Machine-learning estimates, not calculations

formula; theory; remark; work of separation [J/m²]
I4/mmm In(110) on Pnma ScAlO3(100); estimated r2SCAN+rVV10; this method failed a lab check: work of separation; 0.87
R-3m KPrS2(0001) grown on R-3m Sb2Te3(0001); estimated r2SCAN+rVV10; -; 0.31
P3221 SiO2(10-10) on P3121 GaPO4(10-10); estimated r2SCAN+rVV10; -; 2.57
C2/m TiO(20-1) grown on Fd-3m LiGa(100); estimated r2SCAN+rVV10; -; 1.53
P-3m1 Sb2Te(0001) on P-3m1 SrMg2Sb2(0001); estimated r2SCAN+rVV10; this method failed a lab check: work of separation; 0.37
I-42m Cu2CdSiTe4(110) grown on P63/mmc LiNbO2(0001); estimated r2SCAN+rVV10; -; 0.49
R-3c LaCuO3(01-12) grown on P-421c Pd4Se(100); estimated r2SCAN+rVV10; -; 2.52
P63/mmc Zn(0001) grown on I4/mcm Ta5Si3(110); estimated r2SCAN+rVV10; -; 3.39
Pnma Ni2Si(101) on P42/mnm NiF2(110); estimated r2SCAN+rVV10; this method failed a lab check: work of separation; 1.06
P6/mmm HfB2(10-11) grown on P42/m PdS(001); estimated r2SCAN+rVV10; this method failed a lab check: work of separation; 2.77
P63/mmc Nb2AlC(0001) grown on R-3 La4Ti3O12(0001); estimated r2SCAN+rVV10; this method failed a lab check: work of separation; 1.79
P4/nmm SrTiN2(001) grown on P21/m PbTi3O7(001); estimated r2SCAN+rVV10; -; 1.69
Pm-3n V3Sn(100) grown on Fm-3m SrO(100); estimated r2SCAN+rVV10; this method failed a lab check: work of separation; 1.58
I41md TaAs(001) grown on Pm-3m YPd3(111); estimated r2SCAN+rVV10; -; 3.62
P4/mmm SrNb4O6(001) grown on Fm-3m La(100); estimated r2SCAN+rVV10; -; 1.86
Fd-3m LaRu2(111) grown on Pm-3m Ni3Si(111); estimated r2SCAN+rVV10; -; 2.86
TiAl(101)/CoSi2(111) (fluorite structure) interface; estimated r2SCAN+rVV10; this method has passed no lab check, and failed one on pairs that react; 3.48
P6/mmm HfB2(0001) grown on I41/amd ThCl4(101); estimated r2SCAN+rVV10; this method failed a lab check: work of separation; 1.24
Pm-3m TbHg(100) grown on P21/c NdS2(100); estimated r2SCAN+rVV10; this method failed a lab check: work of separation; 2.22
Fm-3m Th(111) grown on P-6m2 NbN(10-12); estimated r2SCAN+rVV10; -; 4.05
Sn(100) on LiCl(001) (rock salt structure); estimated r2SCAN+rVV10; this method failed a lab check: a work of adhesion's change between two substrates; 0.28
Cmmm Nb5B6(010) grown on P-6m2 NbN(10-10); estimated r2SCAN+rVV10; -; 3.91
Ir(001) on RuB2(210) (ruthenium diboride structure); estimated r2SCAN+rVV10; this method has passed no lab check, and failed one on pairs that react; 4.6
Pm-3m LaZn(110) grown on I4/mmm NbGa3(001); estimated r2SCAN+rVV10; -; 2.44
I4/m Ti5Se4(110) grown on P-31c Ti3O(10-10); estimated r2SCAN+rVV10; -; 2.11
Fm-3m ThP(100) grown on Im-3 IrP3(100); estimated r2SCAN+rVV10; this method failed a lab check: work of separation; 2.06
Fm-3m Pd(111) grown on R-3c InF3(0001); estimated r2SCAN+rVV10; this method failed a lab check: work of separation; 0.81
Pm-3m ZrRu(110) on P6/mmm FeSn(0001); estimated r2SCAN+rVV10; -; 3.63
Fd-3m YIr2(110) grown on R-3m RbNdS2(0001); estimated r2SCAN+rVV10; this method failed a lab check: work of separation; 0.47
Pmmn Cu3Sn(100) grown on Pm-3m SrTl(111); estimated r2SCAN+rVV10; -; 1.68
Fm-3m Pt(100) grown on P6/mmm LaCu2(10-11); estimated r2SCAN+rVV10; -; 4.36
Pnma GeSe(001) grown on Pm-3m Na3OCl(110); estimated r2SCAN+rVV10; -; 0.72